Estimates, from a fitted model

# ML-estimated band gap [electron volts]; ML-estimated total thermal conductivity [W/(m K)]; ML-estimated melting point [K]
K1.2Ag0.8MnP6O18 = 2.30 1.98 985
Cr0.95Be0.05Br3 = 1.60 1.24 769
Rb0.3K0.7Ga2AgSe4 = 1.93 0.62 1031
Rb2PbF6 = 5.24 1.49 826
BaCu2Ge0.05Sn0.95Se4 = 1.62 0.78 1112
Na3Fe0.9Nd0.1S3 = 1.69 1.45 1019
K3Ta2Nb3AsS15 = 1.43 0.88 1148
Na2HfH6Se6 = 2.27 1.08 644
Te2WO7 = 3.47 1.81 1043
Cd12Si17(B4O29)2 = 5.35 2.95 1570
PtP2Se6 (C2, No. 5) = 1.27 3.55 816
K0.04Na0.96F = 10.85 10.4 1190
Mo0.7W0.3S2 = 1.99 74 1531
Y2Ge4O11 = 5.07 6.1 1758
I3N0.06Au0.94 = 0.98 0.54 482
CaVO4 = 2.91 4.39 1494
RbIn3CO7 = 3.77 2.44 1586
Sr3Bi2SO9 = 3.22 1.10 1369
SnSeO = 1.49 5.3 1160
Sn0.95Ge0.05O = 1.53 3.11 1110
Si0.66Ge0.34 = 1.03 77 1462
Mg2PtTiO6 = 2.51 4.54 1888
FeSe1.75Te0.25 = 0.75 2.90 1243
Li2Yb2MgSb2S8 = 1.74 1.26 1255